Estimated by a model fitted to DFT

[ML-estimated r2SCAN+rVV10] C15 YNi2 (100)/tetragonal K2PtCl4 (001) stack (remark: this method failed a lab check: work of separation): work per unit area to separate the interface into two free surfaces = 2.06 J/m2
[ML-estimated r2SCAN+rVV10] film of Au (111) on Sr-terminated SrZrO3 (010) (orthorhombic perovskite structure) (remark: this method failed a lab check: a work of adhesion's change between two substrates): reversible work per unit area to separate the interface into two free surfaces = 0.86 J/m2
[ML-estimated r2SCAN+rVV10] Pm-3m Ti3AlN(100) on P-3m1 BaMg2Sb2(0001) (remark: this method failed a lab check: work of separation): work per unit area to separate the interface into two free surfaces = 1.49 J/m2
[ML-estimated r2SCAN+rVV10] film of Ba (110) on Ta3N5 (110) (pseudobrookite structure) (remark: this method failed its lab check): reversible work per unit area to separate the interface into two free surfaces = 1.45 J/m2
[ML-estimated r2SCAN+rVV10] hexagonal Ti5Si3 (10-10)/monoclinic TaSb2 (001) stack: work per unit area to separate the interface into two free surfaces = 3.5 J/m2
[ML-estimated r2SCAN+rVV10] film of Ir (001) on MoC (10−11) (tungsten carbide structure) (remark: this method has passed no lab check, and failed one on pairs that react): reversible work per unit area to separate the interface into two free surfaces = 5.48 J/m2
[ML-estimated r2SCAN+rVV10] cubic ZrN (100)/tetragonal YSi2 (001) stack: work per unit area to separate the interface into two free surfaces = 1.86 J/m2
[ML-estimated r2SCAN+rVV10] body-centered tetragonal In (101)/rhombohedral LiCoO2 (0001) stack (remark: this method failed a lab check: work of separation): work per unit area to separate the interface into two free surfaces = 0.69 J/m2